These calculated values have been blurred a little, so none is exact

approximate HSE06 gives interstitially diffusing Sb with charge +3 in BN (F-43m) (zinc-blende) (remark: r2SCAN's barrier changed by -0.38 eV from the smaller supercell to the larger, so it may not be converged in the cell's size) a migration barrier (in all three dimensions) of 6.48 eV.
approximate HSE06 gives S substituting for Si adjacent to one F atom in an interstitial position in diamond cubic Si (Fd-3m) a binding energy, neutral complex from neutral partners of 2.15 eV.
approximate HSE06 predicts that a missing Mo atom beside a F_S substitution in 2H-MoS2 (P63/mmc) has a complex binding energy for total charge -2 of 2.73 eV.
approximate r2SCAN gives In on interstitial sites carrying total charge +3 in Sc2O3 (bixbyite) a migration barrier (in all three dimensions) of 1.76 eV.
approximate HSE06 predicts that N in place of one Ge atom in diamond-cubic Ge (Fd-3m) has a transition level above valence band (0/-1) of 0.46 eV.
approximate HSE06 gives a vacancy of Hf next to a vacancy of O in HfZrO4 (Pc) (an ordered alloy) (remark: the host may rearrange around v_Hf–v_O(+1); the host may rearrange around v_Hf(-1); v_Hf can rearrange into a lower defect) an energy gain upon v_Hf(-1) + v_O(+2) → v_Hf–v_O(+1) of 1.76 eV.
approximate HSE06 predicts that the Si_Al-Zr_Al complex in alpha-Al2O3 (R-3c) (remark: some electrons of Si_Al–Zr_Al(-3) may be the host's own; some electrons of Si_Al(-2) may be the host's own) has a binding energy of the pair in charge state -3 of 1.46 eV.
approximate HSE06 gives F on the O site next to Mg in place of one Ti atom in rutile (TiO2) (remark: sensitive to the host's soft mode; the host may rearrange around F_O–Mg_Ti(+1)) a +1/-1 ionization level above the VBM of 0.36 eV.
approximate HSE06 gives Sc on Hf's site next to Ti on Hf's site in monoclinic HfO2 a E(0/-1) − E_VBM of 0.41 eV.
approximate HSE06 gives substitutional carbon on the silicon sublattice next to a titanium atom occupying a silicon site in 4H-SiC a binding energy for C_Si(0) + Ti_Si(-1) → C_Si–Ti_Si(-1) of 0.26 eV.
approximate r2SCAN gives the interstitial O atom with charge 0 in InGaAs2 (P-4m2) (ordered zinc-blende) a kinetic barrier to long-range diffusion (within the (0 0 1) plane) of 1.47 eV.
approximate HSE06 predicts that Zn on Ga's site next to interstitial Li in wurtzite GaN (P63mc) has a binding energy for E_F pinned at the conduction band's bottom of 0.94 eV.